ML estimates for possibly hypothetical materials:

ML-r2SCAN+rVV10 with HSE06 band edges run on R-3m Bi(0001) on Pm-3m SrTiO3(110), fit 2 (remark: this method failed a lab check) finished: φBn = 0.39 eV
ML-r2SCAN+rVV10 with HSE06 band edges run on IrGe(011) on a V₂O₅(001) substrate (remark: this method failed a lab check) finished: φBn = 0.33 eV
ML-r2SCAN+rVV10 with HSE06 band edges run on Pnma PdSi(011) on Pmc21 AlGaN2(100) [wurtzite (11-20)] (remark: this method failed a lab check) finished: φBn = 1.76 eV
ML-r2SCAN+rVV10 with HSE06 band edges run on Ca(100) on a Ba₂ZnBi₂(010) substrate (remark: this method failed a lab check) finished: φBn = -0.04 eV
ML-r2SCAN+rVV10 with HSE06 band edges run on PtSe₂(0001) on a Zr₂N₂S(0001) substrate (remark: this method failed a lab check) finished: φBn = 0.58 eV
ML-r2SCAN+rVV10 with HSE06 band edges run on Cu(100) on a PrSF(001) substrate (remark: this method failed a lab check; 4f levels left out) finished: φBn = -0.20 eV
ML-r2SCAN+rVV10 with HSE06 band edges run on bcc W(100) on a Sc₂S₃(001) substrate (remark: this method failed a lab check) finished: φBn = 0.21 eV
ML-r2SCAN+rVV10 with HSE06 band edges run on TiC(100) on a La₃TaO₇(001) substrate (remark: this method failed a lab check) finished: φBn = 2.36 eV
ML-r2SCAN+rVV10 with HSE06 band edges run on Zr₂Si(101) on a Ca₃SnO(110) substrate (remark: this method failed a lab check) finished: φBn = 0.46 eV
ML-r2SCAN+rVV10 with HSE06 band edges run on VRh₃(110) on an AlSb(100) substrate (remark: this method failed a lab check) finished: φBn = 1.15 eV
ML-r2SCAN+rVV10 with HSE06 band edges run on YSe(100) on a SnO₂(110) substrate (remark: this method failed a lab check) finished: φBn = -0.59 eV
ML-r2SCAN+rVV10 with HSE06 band edges run on HoRh(110) on a Li₂S(110) substrate, fit 2 (remark: this method failed a lab check; 4f levels left out) finished: φBn = 0.98 eV
ML-r2SCAN+rVV10 with HSE06 band edges run on NbIr(100) on a Nb₂MoO₈(010) (Cmm2) substrate (remark: this method failed a lab check) finished: φBn = -0.18 eV
ML-r2SCAN+rVV10 with HSE06 band edges run on Fm-3m Al(110) on Pnma TlF3(010) (remark: this method failed a lab check) finished: φBn = -0.74 eV
ML-r2SCAN+rVV10 with HSE06 band edges run on Pm-3m LuMg(100) on Pn-3m Ag2O(110) (remark: this method failed a lab check) finished: φBn = 0.03 eV
ML-r2SCAN+rVV10 with HSE06 band edges run on SrPd₅(0001) on a BaMg₂P₂(101̄1) substrate (remark: this method failed a lab check) finished: φBn = 0.58 eV